Surrogate-model predictions

compound	method	remark	work of interfacial separation [J/m2]
PtGeSe(010) on a Ba$_3$P$_4$(110) substrate	ML-estimated r2SCAN+rVV10	-	0.95
Nb$_2$GaC(0001) on a TmTl(110) substrate	ML-estimated r2SCAN+rVV10	-	3.18
LiPb(11$\bar{2}$0) on a GaAs(110) substrate	ML-estimated r2SCAN+rVV10	this method failed a lab check: work of separation	0.67
TmTl(100) on a Ba$_2$CaWO$_6$(110) substrate	ML-estimated r2SCAN+rVV10	this method failed a lab check: work of separation	2.55
SmRh(110) on a Fe$_3$Al(110) substrate	ML-estimated r2SCAN+rVV10	-	3.12
Im-3m Mo(100) on P-62m Pd2Si(0001)	ML-estimated r2SCAN+rVV10	-	4.32
Ru$_2$B$_3$(10$\bar{1}$1) on a cubic CdSe(100) substrate	ML-estimated r2SCAN+rVV10	this method failed a lab check: work of separation	1.51
Pt$_2$Si(101) on a CoGe(001) substrate	ML-estimated r2SCAN+rVV10	-	3.19